Estimated by a model fitted to DFT

Crystal; Method; Remark; Work of separation [J/m²]
ZrRh3(111)/ZrIr3(111) interface; ML-estimated r²SCAN+rVV10; -; 5.62
Ti(0001) on top of olivine-type BeAl2O4(100); ML-estimated r²SCAN+rVV10; this method failed a lab check: a work of adhesion's change between two substrates; 2.39
TaB2(10-11)/TaVO5(100) interface; ML-estimated r²SCAN+rVV10; this method failed a lab check: work of separation; 0.66
Li(100)/RuGa2(010) interface; ML-estimated r²SCAN+rVV10; this method failed a lab check: work of separation; 2.37
Mo3Si(100)/SiC2N4(100) interface; ML-estimated r²SCAN+rVV10; this method failed a lab check: work of separation; 1.99
Nb3Au(110)/YH2(110) interface; ML-estimated r²SCAN+rVV10; -; 2.5
Pmn21 TaIrTe4(001) on Fm-3m LuS(100); ML-estimated r²SCAN+rVV10; -; 0.76
Pm-3n V3Sb(100) on R-3c AlF3(10-14); ML-estimated r²SCAN+rVV10; this method failed a lab check: work of separation; 0.8